Machine-learning estimates, not calculations

* bixbyite indium oxide, complex of a F interstitial defect and a Cr interstitial defect: ML-estimated hybrid DFT (HSE06) binding energy (positive if they attract) (Cr_i(+3) + F_i(0) → Cr_i–F_i(+3)) 0.4 eV
* α-quartz SiO2 in P3221, interstitial N next to interstitial Na: estimated hybrid DFT (HSE06) binding energy (positive if they attract) (between neutral defects) 5.21 eV
* silicon, complex of a Mn interstitial defect and substitutional Ag: ML-predicted hybrid DFT (HSE06) binding energy (positive if they attract) (Fermi level at mid-gap) 1.64 eV
* aluminum nitride, complex of an O interstitial defect and N-site O: estimated hybrid DFT (HSE06) binding energy (positive if they attract) (O_N(+1) + O_i(0) → O_N–O_i(+1)) 0.45 eV
* monoclinic hafnium oxide in P21/c, #14, complex of an O self-interstitial and Hf-site Y: ML-estimated hybrid DFT (HSE06) binding energy (positive if they attract) (Y_Hf(0) + O_i(+2) → Y_Hf–O_i(+2)) 0.72 eV
* CuAu-I ordered In0.5Ga0.5As, complex of a vanadium interstitial defect and an In-site vacancy, long-range-ordered alloy: ML-hybrid DFT (HSE06) binding energy (positive if they attract) (v_In(-1) + vanadium_i(+1) → v_In–vanadium_i(0)) 2.46 eV
* 2H-molybdenum disulfide, complex of Mo-site Sn and S-site C: ML-hybrid DFT (HSE06) binding energy (positive if they attract) (C_S(0) + Sn_Mo(-1) → C_S–Sn_Mo(-1)) 0.61 eV
* corundum (alumina), complex of a Mn interstitial defect and a Li interstitial defect: ML-hybrid DFT (HSE06) binding energy (positive if they attract) (Li_i(+1) + Mn_i(+3) → Li_i–Mn_i(+4)) -0.84 eV